| compound | space group | method | absorption cross section per unit volume of a small sphere in water from 400 to 700 nm [μm²/μm³] |
|---|---|---|---|
| In$_2$Au$_5$Zn$_4$ | Immm | ML-r²SCAN | 12.2 |